Te7Se3 glass by an ML model of a learned potential → ρ_mass 5.46 g/cm3
amorphous Al50Ge43Ni7 oxide by ML-r²SCAN with HSE06's shift (remark: a learned potential made the glass; this method failed a lab check) → predicted Tauc gap 4.48 eV
LuAgSi2 (P4/nmm, tetragonal) by ML-r2SCAN → bulk elastic modulus 99 GPa
SrCaSn (Pnma, orthorhombic), Sb_Sn center, growth conditions giving the lowest defect formation energy by ML-r²SCAN with HSE06 band edges (remark: further charges may be stable) → E_form (EF at midgap) -0.11 eV
Zn2AlAsN4 (I-4, tetragonal), temperature: 300 by ML-r2SCAN → isotope-pure κph at T = 300 K, averaged over directions (BTE, r2SCAN) 57 W/m·K
BaMg2Se3(001) slab (Pbca, orthorhombic), from the bulk band edges by ML-r2SCAN → E_vac − E_VBM 5.38 eV
TaNS (R-3m, rhombohedral) by ML-r2SCAN (remark: without LO-TO splitting) → highest-frequency Γ mode without LO–TO splitting 677 cm^-1
Al0.5Ga0.5As0.75P0.25/GaAs0.9375P0.0625 on InP(001) by ML-HSE06 + SOC (remark: this method failed a lab check) → CBM of GaAs0.9375P0.0625 relative to Al0.5Ga0.5As0.75P0.25 -0.35 eV
BaSi(AsO4)2 (C2/m, monoclinic), La_Ba center by ML-r²SCAN with HSE06 band edges (remark: further charges may be stable) → transition level ε(+/0) measured from the VBM 4.27 eV
ZnMnSiO5 (P-1), at 300 K by ML-r²SCAN+U → lattice thermal conductivity κ_pure of isotopically pure material 4.2 W/m·K
amorphous Fe71B7Si10Nb12 by ML-r2SCAN (remark: a learned potential made the glass) → formation energy E_f 0.01 eV per atom
Sc2(TeO4)3 (R-3c), (10-14) surface, from the bulk band edges by ML-HSE06 → E_vac − E_VBM 8.71 eV
Cu3Ge(100) (Pmmn) with a CeO2(111) (Fm-3m) overlayer by ML-r²SCAN+rVV10 (remark: this method failed a lab check) → work of separation (WoS) 1.27 J m-2
β-Al0.5In0.5GaO3/β-Al0.5Ga1.5O3 on β-Al0.5In0.5GaO3(010) by an ML model of a dielectric-dependent hybrid + SOC (remark: this method failed a lab check) → VBM of β-Al0.5In0.5GaO3 relative to β-Al0.5Ga1.5O3 0.07 eV
LaNdHf2O7 (Imma, orthorhombic), V_Nd^× center, Nd-rich regime by ML-r2SCAN → energy of formation 13.00 eV
amorphous SiO2/HfO2 with an oxide layer of 75% Na and 25% Ga by ML-r2SCAN (remark: a learned potential made the glass; this method failed a lab check; the HfO2 is largely crystalline) → threshold voltage shift ΔVth -1.212 V